MgIn4Sb (space group C2/c) / ML-r2SCAN / volume-normalised absorption cross-section of a small spherical particle in water over 700–1350 nm 1.84 μm²/μm³
GaSb7Te12 (space group C2/m), Ga vacancy defect (VGa) / ML-HSE06 (remark: further charges may be stable) / (−/0) thermodynamic transition level below the conduction band edge 0.42 eV